Neither calculated nor measured, every value below is a machine-learned model's estimate of what the named method would find. Some random noise has been added.

The complex binding energy (sum of the two neutral formation energies minus that of the neutral pair) obtained with ML-predicted HSE06 for MgO containing one Fe atom in place of a host Mg atom and Sn on the Mg sublattice as nearest neighbours is 1.5 eV.
With ML-predicted HSE06, the defect-pair binding energy (all species neutral, positive for attraction) for the nearest-neighbour pair of an empty O lattice site and Br substituting for O in HfO2 (P21/c) is 0.7 eV.
The ML-predicted HSE06 pair binding strength (energy by which the neutral pair lies below its separate neutral constituents) for a single Cl atom replacing O immediately neighbouring the Co_Ti substitutional defect in rutile TiO2 is 3.69 eV.
What does ML-predicted HSE06 give for the neutral-pair binding energy of a defect pair in fluorite CaF2 with a single Zn interstitial next to C at a site normally held by Ca? 3.3 eV.
In ML-predicted HSE06, the neutral-pair binding energy (positive when the pair is more stable than its separate neutral parts) associated with a pair of adjacent defects in AlAs comprising Na at a site normally held by Al and a single C atom replacing As is 0.52 eV.
